# Machine-learning estimates for materials that may not exist

| Formula | Symmetry | Case | Functional | Remark | Result |
|---|---|---|---|---|---|
| Fe₄Ga₃U₃K₅Br₃₄ | P3̄1c, No. 163 | - | ML-HSE06 | - | predicted VBM–CBM gap 1.7 eV |
| a-Mg₂Y₂O₅/gallium nitride | - | - | ML-r2SCAN with hybrid band edges | a learned potential made the glass; this method failed a lab check | conduction band step from GaN to Mg₂Y₂O₅ 1.2 eV |
| C7H6FNS | P-1 | - | ML-r2SCAN+rVV10 | without LO-TO splitting | highest optical phonon frequency at Γ 3218 1/cm |
| trigonal tantalum hemicarbide (0001) on rhombohedral lithium tantalate (112̄0) | - | - | ML-r2SCAN+rVV10 | this method failed a lab check | W_sep 2.6 J/m2 |
| GaHg₂CuS₄ | I4̄, No. 82 | Cu_Hg center | ML-r2SCAN with HSE06 band edges | further charges may be stable | charge-state transition level (0/-1) referenced to the VBM 0.2 eV |
| tantalum(V) nitride (110) with a nickel(001) overlayer | - | - | ML-r2SCAN+rVV10 with HSE06 band edges | - | Schottky barrier Φn 0.5 eV |
| PbInBaH | P2₁, No. 4 | - | ML-r2SCAN, quasi-harmonic to first order | - | mean linear thermal expansion coefficient at room temperature from r2SCAN 17 ppm/°C |
| Fe₅Mg₇Sr | Imm2, No. 44 | - | ML-r2SCAN | - | plasma frequency ωp 3.0 eV |
| a-Y₀.₆Si₀.₄O₁.₇/monolayer tungsten diselenide | - | - | ML-r2SCAN with hybrid band edges | a learned potential made the glass; this method failed a lab check | conduction band step from WSe₂ to Y₀.₆Si₀.₄O₁.₇ 2.3 eV |
| Mn₂O₂CN₂(110) slab | C2/m, No. 12 | - | an ML model of the study of adsorption in HSE06+D4 (starting from r2SCAN's structures) | - | H* adsorption energy ΔE_ads (hybrid DFT, HSE06+D4) -0.3 eV |
| PdAgRb₂Cl₅ | P1̄, No. 2 | - | ML-r2SCAN+rVV10 | - | electron effective mass m* 1.5 m₀ |
| amorphous In5Te67S28 | - | - | ML-r2SCAN+rVV10 | a learned potential made the glass | tensile modulus 20 GPa |
| amorphous La53Si40Pb7 oxide | - | - | ML-r2SCAN+rVV10 | a learned potential made the glass | tensile modulus 73 GPa |
| Pmmn Cu3Sn(100) on Pnma YF3(010) | - | - | ML-r2SCAN+rVV10 with HSE06 band edges | this method failed a lab check | Schottky barrier Φn 3.9 eV |
| β-Ga₂O₃–β-Ga₁.₇₅Al₀.₂₅O₃ heterointerface (substrate: β-Al₀.₅Ga₁.₅O₃(001)) | - | - | an ML model of a dielectric-dependent hybrid+SOC | this method failed a lab check | valence band step from β-Al₀.₂₅Ga₁.₇₅O₃ to β-Ga₂O₃ 0.0 eV |
| Al₄PtBaGe₂ | R3̄m, No. 166 | - | ML-r2SCAN | - | plasma frequency ωp 3.5 eV |
| HfAl₂O₅(121) slab | Pbam, No. 55 | - | ML-r2SCAN | - | valence band maximum below the vacuum level 7.1 eV |
| ordered ZrGe₀.₂₅Si₀.₇₅ | P2₁/m, No. 11 | Si vacancy hopping, path: the easiest | ML-r2SCAN on a learned potential's paths | - | diffusion energy barrier 1.1 eV |
| amorphous Ti92Se8 oxide | - | - | ML-r2SCAN+rVV10 | a learned potential made the glass | mass density ρm 4.0 g/cm3 |
| VScP₂O₈ | P2₁/m, No. 11 | - | ML-HSE06 | - | predicted VBM–CBM gap 3.3 eV |
| Si₄H₂F₂N₂O₃ | P2₁2₁2₁, No. 19 | - | ML-r2SCAN+rVV10 | - | shear elastic modulus 23 GPa |
| amorphous Si43Zr31Al26 oxide | - | - | ML-r2SCAN | a learned potential made the glass | static relative permittivity 9 |
| Sr2Mg17 | P63/m | - | ML-r2SCAN | - | shear elastic modulus 19 GPa |
| Hf₈Gd₈O₂₇ | I4̄2m, No. 121 | - | ML-HSE06 | - | optical dielectric constant 4.4 |